Surrogate-model predictions for known or invented materials (not simulated directly)

* cubic AuNi3C(110) slab (space group Pm-3m, cubic): ML-DFT (r2SCAN) γ_surf 1.96 J/m^2
* monoclinic NbBa2Rb3O6 (space group C2/m, monoclinic): ML-hybrid DFT (HSE06) estimated band gap 4.21 eV